formula & functional & remark & result \\
\hline
amorphous yttrium titanium scandium oxide (Y$_{0.41}$Ti$_{0.34}$Sc$_{0.25}$O$_{1.67}$) & an ML model of a learned potential & - & volumetric mass density 4.6 g/cm3 \\
amorphous aluminum lanthanum silicon tantalum oxide (Al$_{0.66}$La$_{0.19}$Si$_{0.11}$Ta$_{0.04}$O$_{1.595}$) & ML-r²SCAN with HSE06's shift & a learned potential made the glass; this method failed a lab check & estimated band gap energy by the Tauc method 6.0 eV \\